Within ML-r²SCAN+rVV10, Zr3SnO8 (I-42m, #121) is found to have an electron effective mass m* of 1.16 m_0.

Within ML-DFT-r2SCAN, Li2SrGeS4 (I-42m) is found to have an electron effective mass m* of 0.48 m_0.

K8Ga6Ag2Au2S3 (P1, #1) was studied in ML-DFT-r2SCAN, where its electron effective mass m* equals 0.61 m_0.

BeCeReH6 (F-43m) was studied in ML-DFT-r2SCAN, where its electron effective mass m* equals 16.2 m_0.

Within ML-r²SCAN+rVV10, Cd2Ag4GeP14 (P-1) is found to have an electron effective mass m* of 0.45 m_0.

C8H13BrO5S (Cmc21) was studied in ML-r²SCAN+rVV10, where its electron effective mass m* equals 5.0 m_0.

CaGa2O(BO3)2 (R32, #155) was studied in ML-HSE06 with spin-orbit coupling where it matters, over all directions, where its electron effective mass m* equals 0.54 m_0.

Within ML-DFT-r2SCAN, CsSrAsO3 (P3, #143) is found to have an electron effective mass m* of 1.61 m_0.

Ti3V10O16 (P-31m) was studied in ML-DFT-r2SCAN, where its electron effective mass m* equals 6.0 m_0.

Within ML-DFT-r2SCAN, Rb2Pt(MnN)4Cl2 (P2_1/c, #14) is found to have an electron effective mass m* of 2.56 m_0.

Within ML-DFT-r2SCAN, Rb5Ac3La2Nb10O35 (Pm, #6) is found to have an electron effective mass m* of 0.70 m_0.

Within ML-r²SCAN+rVV10, C14H10ClF3O4 (P-1, #2) is found to have an electron effective mass m* of 8.9 m_0.

Within ML-DFT-r2SCAN, NaTbSi2O6 (P-1, #2) is found to have an electron effective mass m* of 0.49 m_0.

Within ML-r²SCAN+rVV10, Ag2CdSnSe2S2 (Pc, #7) is found to have an electron effective mass m* of 0.117 m_0.

magnesium metavanadate (MgV2O6) (P-1, #2) was studied in ML-DFT-r2SCAN, where its electron effective mass m* equals 5.6 m_0.

CuBe31O32 (Fmm2, #42) was studied in ML-r²SCAN+U, where its electron effective mass m* equals 13.3 m_0.